* RhIn contact to silicon(100), with segregated P: ML-r2SCAN with HSE06 band edges (remark: this method failed a lab check) n-type barrier height 0.52 eV
* Hf2Ga3 on 3C-SiC(110): ML-r2SCAN with HSE06 band edges (remark: this method failed a lab check) n-type barrier height 0.56 eV
* titanium aluminum carbide 312 contact to gallium nitride (10-10): ML-r2SCAN with HSE06 band edges (remark: this method failed a lab check) n-type barrier height 0.75 eV
* NiGe on β-Ga2O3(-201): ML-r2SCAN with HSE06 band edges (remark: this method failed a lab check) n-type barrier height 0.61 eV
* niobium monoxide contact to silicon(110): ML-r2SCAN with HSE06 band edges (remark: this method failed a lab check) n-type barrier height 0.42 eV
* TiB2 on GaN(10-10): ML-r2SCAN with HSE06 band edges (remark: this method failed a lab check) n-type barrier height 0.79 eV
* WB2 on 3C-SiC(001): ML-r2SCAN with HSE06 band edges (remark: this method failed a lab check) n-type barrier height 0.58 eV
* iron contact to aluminum nitride (000-1): ML-r2SCAN with HSE06 band edges (remark: this method failed a lab check) n-type barrier height 2.71 eV
* MgIr2 on 6H-SiC(0001): ML-r2SCAN with HSE06 band edges (remark: this method failed a lab check) n-type barrier height 1.11 eV
* VB on ZnO(000-1): ML-r2SCAN with HSE06 band edges (remark: this method failed a lab check) n-type barrier height -0.14 eV
* niobium nitride contact to c-BN(110): ML-r2SCAN with HSE06 band edges (remark: this method failed a lab check) n-type barrier height 3.28 eV
* Ni5Ga3 contact to germanium(110): ML-r2SCAN with HSE06 band edges (remark: this method failed a lab check) n-type barrier height 0.52 eV